Please note that all values here are machine-learned estimates of the indicated method's results, not actual calculations or measurements. Some random noise has been added.

As for TiAl (101) on Ti-terminated 211 MAX-type Ti2SnC (0001) with nitrogen impurities at 1.3e15 cm⁻² between them (remark: not checked against measurements), the interfacial work of separation (both surfaces relaxed, impurity retained by the one that binds it more strongly) with surrogate r2SCAN comes out at 4.4 J/m^2.
The surrogate r2SCAN prediction for the relaxed separation work of the interface between Pd (111) and delafossite-type PtCoO2 (01-12) containing fluorine at a coverage of 3/4 ML (remark: not checked against measurements) is 1.9 J/m^2.
Turning to the Ba (110)/CuAl2-type Ta2Si (112) junction incorporating 9.5e14 atoms/cm² of sulfur (remark: not checked against measurements), the surrogate r2SCAN work of separation (relaxed, with the impurity staying on whichever surface gives the lower energy) amounts to about 1.1 J/m^2.
Next is Os (0001)/HfO2 (101) (tetragonal zirconia type) with nitrogen at 6.7 atoms per nm² between film and substrate (remark: this method failed a lab check: a work of adhesion's change between two substrates), where surrogate r2SCAN+rVV10 puts the relaxed adhesion energy (work per area to split the interface, minimized over which surface keeps the impurity) at about 1.1 J/m^2.
Surrogate r2SCAN+rVV10 predicts the relaxed work of adhesion for Co (0001) on Al-terminated γ-LiAlO2-type LiAlO2 (101) with chlorine at a dose of 6.0e14 cm^-2 where the two meet (remark: this method failed a lab check: a work of adhesion's change between two substrates) to be 0.51 J/m^2.
With surrogate r2SCAN, the work of separation (relaxed, with the impurity staying on whichever surface gives the lower energy) for the Pt (111)/CuAl2-type Ni2B (101) interface with 0.43 ML of fluorine (remark: not checked against measurements) is about 0.6 J/m^2.
The entry for the Pd (001)-on-rutile-type RuO2 (101) interface carrying 1.2e15 atoms/cm² of carbon (remark: not checked against measurements) records the surrogate r2SCAN interfacial work of separation (both surfaces relaxed, impurity retained by the one that binds it more strongly) as 1.6 J/m^2.
This section concerns the Pd (111)/wurtzite-type ZnO (10-10) interface with an amount of manganese equivalent to 0.27 ML (remark: not checked against measurements), whose work of separation after relaxation in surrogate r2SCAN is about 1.8 J/m^2.
Question: For the RuAl (110)/rock salt-type TiC (001) interface after the addition of sulfur at an areal density of 12.1 nm^-2 (remark: this method has passed no lab check, and failed one on pairs that react), what is the relaxed separation energy per unit area in surrogate r2SCAN+rVV10? Answer: 1.6 J/m^2.
Surrogate r2SCAN+rVV10 puts the relaxed work of separation (cost per unit area of detaching the film, with the impurity on the more favourable face) for Rh (111) bonded to ZrO2 (-111) (baddeleyite type) with chlorine at an areal density of 9.8 nm^-2 in between (remark: this method failed a lab check: a work of adhesion's change between two substrates) at about 0.6 J/m^2.
